Machine-learning estimates, not calculations

At the estimated hybrid DFT (HSE06) level, the (Cu_i + Cu_i) complex in low quartz (silica) (remark: shallow levels aren't counted) shows a trap level Et − Ev (+3/+2) of 0.9 eV. At the estimated hybrid DFT (HSE06) level, Zr_i diffusion in wurtzite gallium nitride (P63mc) (q = +4) shows a migration barrier of 1.75 eV.